Q: What does ML-r²SCAN give for Lu₄O₁₂Pd₃ (space group P1̄)?
A: The static dielectric constant is 16.9.

Q: What does ML-r²SCAN give for the Al₂CaGa₂I₁₁K(010) surface (space group P2₁2₁2₁) (from the bulk band edges)?
A: The valence band maximum below the vacuum level is 6.33 eV.

Q: What does an ML model of a learned potential give for amorphous As17S83?
A: The density is 2.38 g/cc.

Q: What does ML-HSE06 give for the V(Bi) defect in Bi₆O₁₈SeTi₃ (space group P1) (remark: further charges may be stable)?
A: The (0/+) level relative to the valence band maximum is 0.93 eV.

Q: What does ML-r²SCAN give for Pd3W on amorphous ZrO2 (remark: a learned potential made the glass)?
A: The rigid work of separation is 1.25 J/m^2.

Task: estimate the ML-HSE06 result for amorphous 76.5GeO₂·23.5Sc₂O₃ (remark: a learned potential made the glass).
Answer: estimated energy gap including band tails 4.84 eV

Q: What does ML-r²SCAN give for GaTh (space group Cmcm)?
A: The estimated bandgap is 0.00 eV.

Task: estimate the ML-r2SCAN+rVV10 with HSE06 band edges result for tetragonal Rb₂HgO₂(001) covered by body-centered cubic sodium(100), fit 2 (remark: this method failed a lab check).
Answer: electron barrier height 0.60 eV

Task: estimate the ML-r2SCAN+rVV10 result for the GaK₃S₃(101̄) surface (space group P2₁/c) (from the bulk band edges).
Answer: valence band maximum below the vacuum level 4.06 eV

Q: What does ML-r²SCAN give for Ca₂InRh₃ (space group Cmmm)?
A: The estimated bandgap is 0.00 eV.

Q: What does ML-r2SCAN+rVV10 with HSE06 band edges give for anosovite-type tantalum(V) nitride (023)/zinc-blende boron nitride (110)?
A: The hole barrier from Ta₃N₅ into BN is 0.41 eV.

Q: What does ML-HSE06 give for AgAlMo₂O₈ (space group C2/c)?
A: The estimated bandgap is 3.91 eV.